Estimated by a model fitted to DFT

Calculations on the Ge_Si substitutional defect paired with a single H interstitial at nearest-neighbour distance in 3C-SiC [F-43m] with ML-predicted HSE06 yield a fixed-charge binding energy for Ge_Si(0) + H_i(+1) → Ge_Si–H_i(+1) of 0.13 eV.

Calculations on Br on the Si sublattice with the Ni interstitial as its nearest neighbour in silicon with ML-HSE06 yield a binding energy associated with Br_Si(0) + Ni_i(0) → Br_Si–Ni_i(0) of 0.35 eV.

With ML-predicted HSE06, we obtain for the Ca_Hf substitutional defect directly beside As at a site normally held by Hf in ferroelectric orthorhombic HfO2 (remark: shallow levels aren't counted) a ε(-3/-5) measured down from the conduction band edge of 0.92 eV.

Calculations on the Zr_Al-Fe_i pair in α-Al2O3 [R-3c] with estimated HSE06 yield a binding energy evaluated at mid-gap of -0.16 eV.

Calculations on the Ba_Zr-Co_i pair in monoclinic ZrO2 with surrogate HSE06 yield a pair binding energy (Ba_Zr(-2) + Co_i(0) → Ba_Zr–Co_i(-2)) of 0.39 eV.